Within ML-r²SCAN, the (01-1) surface plane of magnesium dititanate [No. 2] (from the bulk band edges) is found to have a VBM depth below vacuum of 7.56 eV.